# Neural-network predictions for real and hypothetical materials

Au₂ZnSn (P2₁/m), neutral Zn vacancy defect (VZn), at the Zn-rich extreme
functional: ML-r2SCAN meta-GGA
formation energy: 0.55 eV